Estimates, from a fitted model

Columns: ML-estimated volume per atom [Å³]; ML-estimated formation enthalpy [eV atom⁻¹]; ML-estimated polycrystalline bulk modulus [GPa]
TcNCl4O4 is 20 -0.59 11.2
NaP2H4PtO9 is 10.8 -1.7 43.3
Na3Mo10C4Br21 is 26 -0.69 18.5
CaRh1.94Co0.06P2 is 15.5 -1.0 140
Li2CdSe2O8 [No. 14] is 13.0 -1.4 44.4
Ca0.06NiMg1.94WO6 is 10.3 -2.4 166
BaP3H15N6O13 is 9.8 -1.3 26.6
NaCdF3 is 13.7 -2.6 57